# Learned estimates of DFT results for real and hypothetical materials

According to ML-DFT-r2SCAN, Zr₄ZnGa₃ (Pmm2, #25) has a bulk resistivity at room temperature of 41.8 μΩ·cm.

At the ML-DFT-HSE06 level, Sr-site Y (Y_Sr) in distrontium silicide (Sr₂Si) (Pnma, #62) (remark: further charges may be stable) shows a trap level E_t − E_v (1+/0) of 0.81 eV.

At the ML-DFT-r2SCAN level, the (001) surface of Rb₂SbO₂(PO₄) (Pnma, #62) shows an ionization potential (IP) of 5.49 eV.

At the ML-DFT-r2SCAN level, Ca₆LaAl₄ZnPd₆ (Cm, #8) shows a plasma frequency of 3.10 eV.

At the ML-r²SCAN+rVV10 level, Zr₂PdGe (P2₁/m, #11) shows a plasma frequency of 3.32 eV.

According to ML-r²SCAN+rVV10, amorphous Ta₀.₈₅P₀.₁₅O₀.₆₆N₁.₂₃ (remark: a learned potential made the glass) has an elastic modulus (E) of 143 GPa.

At the ML-r²SCAN+rVV10 level, amorphous Te₅₉Zr₂₂S₁₉ (remark: a learned potential made the glass) shows a mass density of 5.11 g/cm³.

According to ML-r²SCAN and r²SCAN+rVV10, RbPrS₂ (R3̄m, #166) has a high-frequency dielectric constant of 4.55.

At the ML-DFT-r2SCAN level, Mg3MnTa3N8 (R-3m) shows a G-modulus of 145 GPa.

At the ML-r²SCAN+rVV10 level, PrTmS3 (P1) shows a mean linear CTE at 300 K of 9.7 ×10⁻⁶ K⁻¹.

At the ML-r²SCAN+D3 level, amorphous Te₈₀Si₁₁As₉ (remark: a learned potential made the glass) shows a formation energy per atom of 0.09 eV/atom.

At the ML-RPBE level, the (110) surface of lanthanum gallate (LaGaO₃) (Pnma, #62) shows an energy of hydrogen adsorption with the revised Perdew–Burke–Ernzerhof (RPBE) functional of 0.51 eV.

At the ML-DFT-r2SCAN level, ordered Sr₀.₅Ca₀.₅SiBSbO₆ (P3̄m1, #164) (temperature: 300) shows an isotopically pure average lattice thermal conductivity at 300 K (r2SCAN, BTE) of 3.01 W/m·K.

At the ML-r²SCAN+rVV10 with HSE06 band edges level, ML Bi₂Te₃ in contact with Os(0001) (remark: this method failed a lab check) shows an electron Schottky barrier of -0.68 eV.

At the ML-DFT-r2SCAN level, the (011) surface of MnP₂O₅ (Cmcm, #63) shows an ionization potential (IP) of 6.00 eV.

According to ML-DFT-r2SCAN, Ir3Re on amorphous HfO2 (remark: a learned potential made the glass; this method failed a lab check) has an effective work function of 4.63 eV.